titanium zinc bismuth telluride (Ti6ZnBiTe) in P-62m
functional: ML-r2SCAN
plasma frequency: 1.8 eV

copper tin oxide (CuSn2O3) in I4/mmm, (001) surface
functional: ML-r²SCAN+rVV10
work function: 4.1 eV

D03 LaMg3 (110) on a tetragonal HgCdTe2 (112) [zincblende (110)] substrate
functional: ML-r²SCAN+rVV10 with HSE06 band edges
remark: this method failed a lab check
electron barrier: -0.5 eV

amorphous Ge28Ga16S56
functional: ML-r²SCAN with HSE06's shift
remark: a learned potential made the glass; this method failed a lab check
estimated Tauc gap: 1.6 eV

strontium niobium fluoride (SrNbF7) in P21/m
functional: ML-r²SCAN0
remark: without LO-TO splitting
highest zone-center phonon: 691 cm-1

hafnium tin oxide (HfSnO) in P4/nmm
functional: ML-r²SCAN+rVV10
plasma frequency: 5.4 eV

potassium rubidium silver antimonide (KRbAgSb) in Pccm
functional: ML-r²SCAN+rVV10
electron effective mass: 0.4 m_e

FeZr2In intermetallic in P4/mmm
functional: ML-r2SCAN
plasma frequency: 3.3 eV

Pb2B2S5 in P41212
functional: ML-r2SCAN
static dielectric constant: 29

Ba4Ni21Ga11 in Pmm2
functional: ML-r2SCAN
bulk modulus: 83 GPa

tantalum containing dissolved rhodium at 750 kelvin
functional: ML-r2SCAN
free energy of segregation to grain boundaries: -0.6 eV

Al3GaSi4C4N4 in P21/c
functional: ML-r2SCAN
electron effective mass: 0.5 m_e

yttrium magnesium oxide (Y2Mg2O5) in Pnnm, (110) surface
functional: ML-r²SCAN+U
ionization potential: 5.3 eV

monolayer h-BN on Nb2CS2
functional: ML-r²SCAN+rVV10 with HSE06 band edges
remark: this method failed a lab check
electron barrier: 4.0 eV

face-centered cubic Ag (100) on a rhombohedral CaSnF6 (01-12) substrate
functional: ML-r²SCAN+rVV10 with HSE06 band edges
remark: this method failed a lab check
electron barrier: 0.8 eV

Y3Ni2Ga in Fd-3m
functional: ML-r2SCAN
bulk modulus: 80 GPa